Machine-learning estimates, not calculations

With ML-predicted r²SCAN, we obtain for Ge(i) migration in bixbyite scandium oxide (Ia-3) (charge state 0) a migration barrier of 1 eV.

With ML-predicted r²SCAN, we obtain for As migration by the vacancy mechanism in SiC (P63mc) (4H, on C's site, paired with a vacancy of C, charge -2) a migration barrier of 3.46 eV.

Calculations on a defect pair of a Ga atom occupying a Si lattice site and an interstitial Ni atom in zircon-type hafnium silicate with estimated HSE yield a binding energy (positive if bound) for Ga(Si)^0 + Ni(i)^3+ ⇌ (Ga(Si)–Ni(i))^3+ of 0.98 eV.

Calculations on W on Ga's site next to a vacancy of N in wurtzite GaN (P63mc) with ML-estimated HSE (remark: shallow levels aren't counted) yield an acceptor ionization energy (-/0) of 3.05 eV.